| formula | symmetry | functional | result |
|---|---|---|---|
| BaSrNiF6 (barium strontium nickel fluoride) | P-31c | ML-r²SCAN+U shifted to the HSE06 gap | refractive index at 589 nm (across c) 1.46 |
| Cd4La15Li3TeSe27 | F-43m | ML-r²SCAN+rVV10 | predicted least direct gap slope with log volume 0.03 eV |